Estimated by a model fitted to DFT

| Compound | Space group | Case | Functional | Migration energy [eV] |
|---|---|---|---|---|
| SiC | F-43m | mobile interstitial Cr in charge state +3, 3C | ML-predicted r2SCAN | 2.88 |